Estimated by a model fitted to DFT

| formula | method | remark | result |
|---|---|---|---|
| Ag(001) on Zr-ended ZrB2(0001) (aluminium diboride structure) | ML-predicted r²SCAN+rVV10 | this method has passed no lab check, and failed one on pairs that react | work of separation (WoS) 3.29 J m-2 |
| Li2ZrF6(10-10)/AuI(001) interface | ML-predicted r²SCAN+rVV10 | - | work of interfacial separation 0.17 J m-2 |
| LaSe(100)/LiTl(110) interface | ML-predicted r²SCAN+rVV10 | - | work of interfacial separation 0.87 J m-2 |
| HfB12(111)/Ta5N6(0001) interface | ML-predicted r²SCAN+rVV10 | - | work of interfacial separation 4.24 J m-2 |
| LaS(100)/ZrN(100) interface | ML-predicted r²SCAN+rVV10 | - | work of interfacial separation 1.04 J m-2 |
| V6Si5(011)/Sb2Te(0001) interface | ML-predicted r²SCAN+rVV10 | - | work of interfacial separation 1.64 J m-2 |
| TiRu(100)/VIr3(100) interface | ML-predicted r²SCAN+rVV10 | - | work of interfacial separation 5.91 J m-2 |
| ZrH2(112)/GaPO4(10-12) interface | ML-predicted r²SCAN+rVV10 | this method failed a lab check: work of separation | work of interfacial separation 2.38 J m-2 |